# Approximate values from a learned model

Within ML-r2SCAN+rVV10 and r2SCAN, AlMgAgTe$_3$ (Cm, monoclinic) is found to have a sum of IR intensities of 1333 km/mol.
Within ML-r2SCAN + SOC, InK$_2$TlCl$_6$ (R3, rhombohedral) is found to have a r2SCAN-calculated gap including spin-orbit effects of 3.49 eV.
Within ML-r2SCAN+rVV10 shifted to the HSE06 gap, C$_2$H$_8$I$_6$CuNZr (P2$_1$/c, monoclinic) is found to have a refractive index at 589 nm for light polarized along c of 2.35.
The (1 0 1) surface plane of CuEuSF (P4/nmm, tetragonal) was studied in ML-r2SCAN, where its direction-averaged surface stress (tensile positive) equals 0.41 N/m.
Within ML-r2SCAN, SnVY (Cmcm, orthorhombic) is found to have an average sound velocity of 3.01 km/s.
Cu$_2$Cr$_5$K$_2$Se$_3$O$_{21}$ (C2/m, monoclinic) was studied in ML-r2SCAN+U, where its E(next same-spin CB) − E(lowest CB) equals 0.15 eV.
Within ML-r2SCAN, HfRh6Ag5 (Cmmm) is found to have a solar absorptance at zero transmittance of 32.8 %.
Co$_2$Sc$_2$Si$_2$C (C2/m, monoclinic) was studied in ML-r2SCAN, where its average sound velocity equals 4.82 km/s.
Within ML-r2SCAN+rVV10, C$_{14}$H$_{24}$HfNaN$_2$O$_6$S$_2$ (P$\bar{1}$, triclinic) is found to have an elastic stiffness C44 of 8.0 GPa.
Within ML-r2SCAN+rVV10, a neutral vacant gallium site in GaHg$_2$AgTe$_4$ (I$\bar{4}$2m, tetragonal) (Ga-rich growth conditions) is found to have a defect formation energy without geometry optimisation of 3.12 eV.
Within ML-r2SCAN, SrGe$_3$B (P4mm, tetragonal) is found to have an elastic stiffness C66 of 45.8 GPa.
Ga$_2$CaO$_4$ (Cmcm, orthorhombic) was studied in ML-r2SCAN+U, where its estimated slope of the minimum direct gap vs. ln(V/V$_0$) equals -8.85 eV.